# Approximate values from a learned model for real and hypothetical materials

We ran ML-r²SCAN+rVV10 on ZnC10N2H10I2 (C2/m) and found that its shear modulus is 5.1 GPa. When Sc6Rh2Au (Immm) is calculated with ML-DFT (r2SCAN), the formation energy per atom is -0.67 eV/atom. We ran an ML model of a dielectric-dependent hybrid + spin-orbit coupling on the CaTixGe1−xO3 (x = 0.75)/NaSbO3 heterojunction, strained to NdGaO3 (001) (remark: this method failed a lab check) and found that its valence-band edge of CaTi0.75Ge0.25O3 above that of NaSbO3 is 0.89 eV. When a neutral V_Ge center in Y4Ge3 (I-43d) (germanium chemical potential at its upper limit) is calculated with ML-DFT (r2SCAN), the energy of formation is 3.16 eV.